* Ca₂IF₃ (Cmcm), (010) facet, from the bulk band edges: ML-DFT-HSE06 IP 7.4 eV
* ordered Mg₀.₅Zn₀.₅O (Pmc2₁), (211) facet, from the bulk band edges: ML-DFT-r2SCAN IP 6.1 eV
* gallium bismuth arsenide Ga₁₆BiAs₁₅ (I-43m), (211) facet, from the bulk band edges: ML-r2SCAN+rVV10 IP 5.0 eV
* beta-copper(I) iodide (P-3m1), (10-10) facet, from the bulk band edges: ML-r2SCAN+rVV10 IP 5.1 eV
* cesium gadolinium fluoride CsGdF₄ (P2₁/m), (001) facet, from the bulk band edges: ML-DFT-r2SCAN IP 6.7 eV
* Na₅Y₄Sc₆Ag₅Se₂₀ (P4₂/mnm), (001) facet, from the bulk band edges: ML-DFT-r2SCAN IP 4.6 eV
* ordered Mg₀.₅Cd₀.₅Te (P2), (011) facet, from the bulk band edges: ML-r2SCAN+rVV10 IP 5.9 eV
* CaTa2O6 (P-31m), (10-12) surface, from the bulk band edges: ML-r2SCAN+U IP 8.0 eV
* NiGeO₃ (Pnma), (010) facet, from the bulk band edges: ML-DFT-r2SCAN IP 6.8 eV
* SrGaS(BS3) (Pccn), (010) surface, from the bulk band edges: ML-DFT-HSE06 IP 5.9 eV
* potassium lanthanum neptunium oxide K₄LaNp₃O₁₂ (Im-3m), (211) facet, from the bulk band edges: ML-DFT-HSE06 IP 5.4 eV
* barium strontium calcium bromide BaSrCaBr₆ (P-31c), (3-1-21) facet, from the bulk band edges: ML-DFT-HSE06 IP 7.9 eV
* sodium magnesium zinc antimonide Na₃MgZn₂Sb₃ (C2/m), (11-2) facet, from the bulk band edges: ML-r2SCAN+rVV10 IP 3.8 eV
* SrP2 (Pna21), (100) surface, from the bulk band edges: ML-DFT-HSE06 IP 3.7 eV
* BiCrO4F (C2/m), (001) surface, from the bulk band edges: ML-DFT-HSE06 IP 9.0 eV
* RbAl₃Sb₂Te₂ (I-4m2), (100) facet, from the bulk band edges: ML-r2SCAN+rVV10 IP 4.8 eV
* K3AsS4 (Pnma), (100) surface, from the bulk band edges: ML-DFT-r2SCAN IP 5.0 eV
* ordered In₀.₂₅Ga₀.₇₅S (P3m1), (11-20) facet, from the bulk band edges: ML-r2SCAN+rVV10 IP 5.6 eV
* indium protactinium oxide InPaO₄ (P2/c), (001) facet, from the bulk band edges: ML-DFT-r2SCAN IP 6.8 eV
* PoO2 (P21/c), (011) surface, from the bulk band edges: ML-DFT-HSE06 IP 6.2 eV
* Li5TmS4 (Cmc21), (010) surface, from the bulk band edges: ML-DFT-r2SCAN (remark: 4f levels left out) IP 5.5 eV
* InSnTaSe5 (P-1), (010) surface, from the bulk band edges: ML-DFT-HSE06 IP 5.4 eV
* lithium iron oxide Li₄Fe₂O₅ (P2₁/c), (100) facet, from the bulk band edges: ML-r2SCAN+U IP 5.0 eV
* silver lutetium fluoride AgLuF₄ (I4₁/amd), (101) facet, from the bulk band edges: ML-DFT-HSE06 IP 7.8 eV